Formula & Functional & Remark & Young's modulus [GPa] \\
\hline
amorphous Si25As28S47 & ML-r²SCAN+rVV10 & a learned potential made the glass & 15.9 \\
amorphous Si62H23C15 at 2.252 g/cm³ & ML-r²SCAN+rVV10 & a learned potential made the glass & 109 \\
amorphous Ta$_2$O$_5$-Ga$_2$O$_3$ (molar ratio 89:11) & ML-r²SCAN+rVV10 & a learned potential made the glass & 90 \\
amorphous Co45Nb34Ta21 oxide & ML-r²SCAN+rVV10 & a learned potential made the glass & 82 \\
Ca$_{87}$B$_{13}$ glass (ρ = 2.543 g/cm³) & ML-r²SCAN+rVV10 & a learned potential made the glass & 32.5 \\
amorphous TiO$_2$–Ta$_2$O$_5$–BaO (65.4 mol% TiO$_2$, 25.8 mol% Ta$_2$O$_5$, 8.8 mol% BaO) & ML-r²SCAN+rVV10 & a learned potential made the glass & 98 \\
amorphous Si89B11 at 2.651 g/cm³ & ML-r²SCAN+rVV10 & a learned potential made the glass & 142 \\
amorphous Si59Cu28Ba13 & ML-r2SCAN & a learned potential made the glass; the modulus is about 15% above a fully relaxed glass's & 68 \\
amorphous Si$_{48}$Zn$_{38}$Te$_{14}$ & ML-r²SCAN+rVV10 & a learned potential made the glass & 73 \\
amorphous Al53Zr30Ti11Si6 oxynitride with 65% N & ML-r²SCAN+rVV10 & a learned potential made the glass & 173 \\
amorphous HfO$_2$–BaO–Al$_2$O$_3$–Y$_2$O$_3$ (65.2 mol% HfO$_2$, 24.3 mol% BaO, 7.2 mol% Al$_2$O$_3$, 3.3 mol% Y$_2$O$_3$) & ML-r²SCAN+rVV10 & a learned potential made the glass & 99 \\
amorphous Ta63Ni37 oxide & ML-r²SCAN+rVV10 & a learned potential made the glass & 97 \\
amorphous Si54Ti29B17 oxide & ML-r²SCAN+rVV10 & a learned potential made the glass & 58 \\
Co$_{74}$Si$_{18}$Nb$_8$ glass & ML-r2SCAN & a learned potential made the glass; the modulus is about 15% above a fully relaxed glass's & 173 \\
amorphous Al$_2$O$_3$–SiO$_2$–K$_2$O (54.5 mol% Al$_2$O$_3$, 37.4 mol% SiO$_2$, 8.1 mol% K$_2$O) & ML-r²SCAN+rVV10 & a learned potential made the glass & 98 \\
amorphous C54N22La24 at 2.206 g/cm³ & ML-r²SCAN+rVV10 & a learned potential made the glass & 108 \\